Values estimated by a neural network for known or invented materials.

We ran ML-DFT (r2SCAN) on a-ZrO2 with a Cu3Al overlayer (remark: a learned potential made the glass; this method failed a lab check) and found that its EWF is 4.0 eV.
When a-ZrO2 with an AuCo overlayer, with 2 interfacial O atoms per nm² is calculated with ML-DFT (r2SCAN) (remark: a learned potential made the glass; this method failed a lab check), the EWF is 5.1 eV.
When Sb3Ir on amorphous HfO2 is calculated with ML-DFT (r2SCAN) (remark: a learned potential made the glass; this method failed a lab check), the EWF is 4.8 eV.
When a-HfO2 with a Zr3Nb overlayer, with 7 interfacial O atoms per nm² is calculated with ML-DFT (r2SCAN) (remark: a learned potential made the glass; this method failed a lab check), the EWF is 3.5 eV.
When Ni3Ta on amorphous HfO2 is calculated with ML-DFT (r2SCAN) (remark: a learned potential made the glass; this method failed a lab check), the EWF is 4.1 eV.
We ran ML-DFT (r2SCAN) on AlSi3 on amorphous SiO2 (remark: a learned potential made the glass; this method failed a lab check) and found that its EWF is 4.0 eV.
We ran ML-DFT (r2SCAN) on a-Al2O3 with a W3Ru overlayer, with 4.5 interfacial O atoms per nm² (remark: a learned potential made the glass; this method failed a lab check) and found that its EWF is 4.7 eV.
We ran ML-DFT (r2SCAN) on a-SiO2 with a Mo3Nb overlayer (remark: a learned potential made the glass; this method failed a lab check) and found that its EWF is 4.0 eV.
We ran ML-DFT (r2SCAN) on Zr3Ag on amorphous ZrO2 (remark: a learned potential made the glass; this method failed a lab check) and found that its EWF is 3.7 eV.
When a-Al2O3 with a crystalline CuNb overlayer, with 4.5 interfacial O atoms per nm² is calculated with ML-DFT (r2SCAN) (remark: a learned potential made the glass; this method failed a lab check), the EWF is 4.4 eV.
We ran ML-DFT (r2SCAN) on a-Al2O3 with a Be3W overlayer, with 7 interfacial O atoms per nm² (remark: a learned potential made the glass; this method failed a lab check) and found that its EWF is 4.0 eV.
When a-Al2O3 with a TaNb3 overlayer is calculated with ML-DFT (r2SCAN) (remark: a learned potential made the glass; this method failed a lab check), the EWF is 3.9 eV.
When a-SiO2 with a largely disordered AlY overlayer is calculated with ML-DFT (r2SCAN) (remark: a learned potential made the glass; this method failed a lab check), the EWF is 3.2 eV.
When a-HfSiO4 with a MoGa overlayer is calculated with ML-DFT (r2SCAN) (remark: a learned potential made the glass; this method failed a lab check), the EWF is 4.3 eV.
When a-Al2O3 with a W3Mn overlayer is calculated with ML-DFT (r2SCAN) (remark: a learned potential made the glass; this method failed a lab check), the EWF is 4.1 eV.
We ran ML-DFT (r2SCAN) on V3Bi on amorphous HfO2 (remark: a learned potential made the glass; this method failed a lab check) and found that its EWF is 4.0 eV.
When a-Al2O3 with a crystalline NiW overlayer, with 4.5 interfacial O atoms per nm² is calculated with ML-DFT (r2SCAN) (remark: a learned potential made the glass; this method failed a lab check), the EWF is 4.7 eV.
We ran ML-DFT (r2SCAN) on a-Al2O3 with a La3Ir overlayer (remark: a learned potential made the glass; this method failed a lab check) and found that its EWF is 3.4 eV.
When a-ZrO2 with a crystalline Mo3NbN4 overlayer is calculated with ML-DFT (r2SCAN) (remark: a learned potential made the glass; this method failed a lab check), the EWF is 3.8 eV.
We ran ML-DFT (r2SCAN) on a-HfO2 with a crystalline Nb3WC4 overlayer (remark: a learned potential made the glass; this method failed a lab check) and found that its EWF is 4.1 eV.
We ran ML-DFT (r2SCAN) on a-Al2O3 with a LaV overlayer (remark: a learned potential made the glass; this method failed a lab check) and found that its EWF is 3.3 eV.
We ran ML-DFT (r2SCAN) on crystalline MoTa on amorphous SiO2 (remark: a learned potential made the glass; this method failed a lab check) and found that its EWF is 4.2 eV.
We ran ML-DFT (r2SCAN) on crystalline Ti3Hf on amorphous HfO2 (remark: a learned potential made the glass; this method failed a lab check) and found that its EWF is 3.6 eV.
When a-HfO2 with a Cr3Mo overlayer, with 7 interfacial O atoms per nm² is calculated with ML-DFT (r2SCAN) (remark: a learned potential made the glass; this method failed a lab check), the EWF is 4.4 eV.
When a-ZrO2 with a BaSb overlayer is calculated with ML-DFT (r2SCAN) (remark: a learned potential made the glass; this method failed a lab check), the EWF is 3.6 eV.
We ran ML-DFT (r2SCAN) on a-HfSiO4 with a crystalline AlOs overlayer, with 7 interfacial O atoms per nm² (remark: a learned potential made the glass; this method failed a lab check) and found that its EWF is 4.6 eV.
When a-SiO2 with a Re3Zr overlayer is calculated with ML-DFT (r2SCAN) (remark: a learned potential made the glass; this method failed a lab check), the EWF is 3.9 eV.
We ran ML-DFT (r2SCAN) on a-SiO2 with a La3Cr overlayer (remark: a learned potential made the glass; this method failed a lab check) and found that its EWF is 3.1 eV.
We ran ML-DFT (r2SCAN) on a-HfO2 with a crystalline CuIr overlayer (remark: a learned potential made the glass; this method failed a lab check) and found that its EWF is 4.9 eV.
We ran ML-DFT (r2SCAN) on a-HfO2 with a MgMo overlayer, with 4.5 interfacial O atoms per nm² (remark: a learned potential made the glass; this method failed a lab check) and found that its EWF is 3.5 eV.
We ran ML-DFT (r2SCAN) on a-ZrO2 with a BeCu overlayer (remark: a learned potential made the glass; this method failed a lab check) and found that its EWF is 3.8 eV.
When a-ZrO2 with a largely disordered Zn3Ca overlayer, with 4.5 interfacial O atoms per nm² is calculated with ML-DFT (r2SCAN) (remark: a learned potential made the glass; this method failed a lab check), the EWF is 3.7 eV.